Surrogate-model predictions

At the ML-estimated r2SCAN+rVV10 level, a cubic ScNiBi(110)/cubic PbSe(110) junction shows a work of separation of 1.8 J/m².

At the ML-estimated r2SCAN+rVV10 level, a cubic ScAl<sub>3</sub>(110)/hexagonal Hf<sub>5</sub>Ge<sub>3</sub>(10-10) junction shows a work of separation of 3.1 J/m².

At the ML-estimated r2SCAN+rVV10 level, an orthorhombic BaAg<sub>2</sub>(011)/hexagonal Ru<sub>2</sub>B<sub>3</sub>(10-10) junction shows a work of separation of 1.9 J/m².

According to ML-estimated r2SCAN+rVV10, a face-centered cubic Ag(100)/ζ-Fe2N-type W<sub>2</sub>C(010) junction has a work of separation of 2.7 J/m².

At the ML-estimated r2SCAN+rVV10 level, a cubic CdF<sub>2</sub>(110)/tetragonal K<sub>2</sub>MgH<sub>4</sub>(001) junction shows a work of separation of 0.8 J/m².

According to ML-estimated r2SCAN+rVV10, a cubic Laves phase MgCu<sub>2</sub>(110)/pyrite-type PdAs<sub>2</sub>(110) junction has a work of separation of 2.3 J/m².

At the ML-estimated r2SCAN+rVV10 level, a monoclinic Sr<sub>2</sub>Ru<sub>3</sub>O<sub>10</sub>(10-1)/cubic ZrIr<sub>3</sub>(110) junction shows a work of separation of 4 J/m².

At the ML-estimated r2SCAN+rVV10 level, Pm-3m PdCu3(110) on P63/mmc Pt2B(10-10) shows a work of separation of 3.1 J/m².